| crystal | symmetry | theory | resistivity times mean free path along best axis [×10⁻¹⁶ Ω m²] |
|---|---|---|---|
| SrGa2Fe3Si3Ir8 | P-1 | ML-r²SCAN | 18.2 |